Y3Ni4Ca4 [Immm] / ML-r2SCAN / formation energy with spin-orbit coupling -0.1 eV/atom
RbAlO2 (rubidium aluminate) [I-42d] / ML-r²SCAN shifted to the HSE06 gap / refractive index at 589 nm (across c) 1.6
CsTl2Br3 [P-3m1] / ML-r²SCAN+rVV10 shifted to the HSE06 gap / refractive index at 589 nm 2.0
Ca2Mg4In3Si5Ru2 [Pmmm] / ML-r2SCAN / interband ε2 (0.75 eV) 21
Y2Ti2Mg [I4/mmm] / ML-r2SCAN / unscreened plasma energy of free electrons 2.3 eV
C10H16CdN6NiO2 [C2/c] / ML-r²SCAN+rVV10 / elastic constant (C12) 11 GPa
C12H15Cl2O4Ir [P21] / ML-r²SCAN+rVV10 / cohesive energy 4.7 eV/atom
Cs2PtCl6(111) [Fm-3m]/ZrO2(001) [P42/nmc] interface / ML-r²SCAN+rVV10 / shortest distance across 3.1 Å
Y2Zn2Se5 [C2221] / ML-r²SCAN+rVV10 / elastic constant (C12) 36 GPa
SrAl2Ti2O8 [C2/c], interstitial H (H_i), Δμ at the growth limit of lowest defect ΔHf / ML-r²SCAN with HSE06 band edges (remark: further charges may be stable) / formation energy with Fermi level at valence band top (charge -1) 6.5 eV
CsRbNpO4 [I4mm] / ML-r²SCAN shifted to the HSE06 gap / direct absorption at 589 nm 0 per μm
SrO(100) [Fm-3m]/Si(110) [Fd-3m] interface, fit 2 / ML-r²SCAN+rVV10 with HSE06 band edges / conduction offset (film less substrate) 1.4 eV
K3Ag3W2O6F6 [R-3] / ML-r²SCAN + spin-orbit coupling / conduction spin splitting coefficient α 0.000 eV Å
BaCaHf4Pb4O14 [P-1] / ML-r2SCAN / hole polaron binding 177 meV
LuGe3 [Pm-3m] / ML-r2SCAN / absorption of a small sphere in water (400 to 700 nm) 8.5 μm²/μm³
NaOs12Br25 [P21] / ML-r²SCAN+rVV10 shifted to the HSE06 gap / refractive index at long wavelengths 2.6
Rb7InSn7Hg7Te22 [R3m] / ML-r²SCAN+rVV10 / cohesive energy 2.6 eV/atom
Ca4Sb4O11 [P4/mmm] / ML-r2SCAN / density 4.9 g/cm³
Y12MgIr6 [Im-3] / ML-r2SCAN / size of the spin polarisation at Fermi level 10 %
NbBiO4 [Cmmm], temperature: 300 K / ML-r²SCAN+U / median free path (heat carriers) 3.3 nm
La5AuGa4 [P4/mmm] / ML-r2SCAN / absorption of a small sphere in water (400 to 700 nm) 18 μm²/μm³
ordered Mg0.25Zn0.75O [P3m1] / ML-r2SCAN / largest longitudinal g 133 mV m/N
VWMn2 [Fm-3m] / ML-r2SCAN / size of the spin polarisation at Fermi level 41 %
Al5Si2Ni5P7 [R-3m] / ML-r2SCAN / elastic constant (C33) 234 GPa
AlGaN2(010) [Pmc21] [wurtzite (10-10)]/TiS3(001) [P21/m] interface / ML-r²SCAN+rVV10 with HSE06 band edges / conduction offset (film less substrate) 2.8 eV
Zn0.25Mg0.75S0.625Te0.375/Al0.375In0.625P interface on Zn0.5Cd0.5Se(001) / ML-HSE06 + spin-orbit coupling / predicted second layer's gap 2.1 eV
Ta3Cr4Si5O21 [R-3] / ML-r²SCAN+U / elastic constant (C11) 315 GPa
Sb4H8CuF2O6 [P21/c] / ML-r²SCAN+rVV10 / elastic constant (C13) 17 GPa
GaRhBr6 [Cm] / ML-r2SCAN / r2SCAN gap without the coupling 1.7 eV
Sr2Ru12Ge7 [P-6] / ML-r2SCAN (remark: probably metallic, and in good metals electrons carry most of the heat) / minimum lattice thermal conductivity 1.0 W/(m K)
Rb2MgTe2 [Ibam] / ML-r²SCAN+rVV10 shifted to the HSE06 gap / refractive index at 589 nm 2.2
K2Be3Te4 [Ibam] / ML-r²SCAN+rVV10 shifted to the HSE06 gap / onset of direct absorption at 10 per μm 4.0 eV